Estimates for ideal, clean interfaces

ML-predicted r2SCAN+rVV10 gives a P-3m1 Co2AlSi2 (01-11)/Pmc21 AlGaN2 (010) [wurtzite (10-10)] stack (remark: this method failed a lab check: work of separation) a work of interfacial separation of 2.05 J/m2.
ML-predicted r2SCAN+rVV10 predicts that P63/mcm Zr5Al3C(0001) on P4/mmm CoPt(001) has a work of interfacial separation of 4.57 J/m2.
ML-predicted r2SCAN+rVV10 predicts that a Pnma SrCaGe (101)/Pmn21 Cu2HgSiS4 (110) stack has a work of interfacial separation of 1.43 J/m2.
ML-predicted r2SCAN+rVV10 predicts that Pnma Na2S5(011) on P4/nmm BiOCl(001) has a work of interfacial separation of 0.21 J/m2.
ML-predicted r2SCAN+rVV10 gives a R-3m YOF (0001)/R-3 SbI3 (0001) stack a work of interfacial separation of 0.24 J/m2.
ML-predicted r2SCAN+rVV10 gives a Pnma PtSi (011)/Fm-3m ThP (100) stack a work of interfacial separation of 1.8 J/m2.
ML-predicted r2SCAN+rVV10 predicts that the VC (001)–Ir (111) interface (remark: this method has passed no lab check, and failed one on pairs that react) has a work of separation (WoS) of 3.09 J/m2.
ML-predicted r2SCAN+rVV10 gives a Fm-3m Ni (100)/I41md TaAs (101) stack a work of interfacial separation of 3.78 J/m2.
ML-predicted r2SCAN+rVV10 gives F-43m HoAuSn(110) on P-4m2 InGaAs2(112) [zincblende (110)] a work of interfacial separation of 1.46 J/m2.
ML-predicted r2SCAN+rVV10 gives I4/mmm TiGa3(001) on R-3c AlF3(11-20) (remark: this method failed a lab check: work of separation) a work of interfacial separation of 0.65 J/m2.
ML-predicted r2SCAN+rVV10 predicts that Immm K2PtS2(001) on Fm-3m HfO2(111) has a work of interfacial separation of 0.41 J/m2.
ML-predicted r2SCAN+rVV10 gives a P-31c Ti3O (0001)/P-6m2 TaN (11-20) stack a work of interfacial separation of 5 J/m2.